A fitted model's guesses for materials that may not exist

crystal  theory  remark  EWF [eV]
HfO2 with a TiNi metal gate  ML-r2SCAN  a learned potential made the glass; this method failed a lab check  3.7
HfO2 with a HfMo metal gate  ML-r2SCAN  a learned potential made the glass; this method failed a lab check  3.6
SiO2 with a crystalline W3AlC4 metal gate  ML-r2SCAN  a learned potential made the glass; this method failed a lab check  4.1
HfO2 with a Mg3W metal gate, with 2 interfacial O atoms per nm²  ML-r2SCAN  a learned potential made the glass; this method failed a lab check  3.4
HfO2 with a crystalline Hf3TaC4 metal gate  ML-r2SCAN  a learned potential made the glass; this method failed a lab check  4.1
Al2O3 with a LuTa metal gate, with 4.5 interfacial O atoms per nm²  ML-r2SCAN  a learned potential made the glass; this method failed a lab check  3.3
HfO2 with a largely disordered Au3Ca metal gate  ML-r2SCAN  a learned potential made the glass; this method failed a lab check  3.9
Al2O3 with a Hf3Lu metal gate, with 2 interfacial O atoms per nm²  ML-r2SCAN  a learned potential made the glass; this method failed a lab check  3.5